Compound; Space group; Theory; Electronic permittivity
Zn2TaN3; Cmc21, No. 36; ML-r²SCAN; 6.3
BaSrTl2Br2O4; P-1, No. 2; ML-r2SCAN+rVV10 and HSE06; 3.9
Gd(SeO4)F; Pnma, No. 62; ML-r2SCAN and HSE06; 2.7
YbCoO3; P1; ML-HSE; 5.4